A fitted model's guesses for possibly hypothetical materials (not calculations)

ML-r²SCAN run on a-Si62Se24Sb14 (remark: a learned potential made the glass) finished: low-frequency dielectric constant = 13.8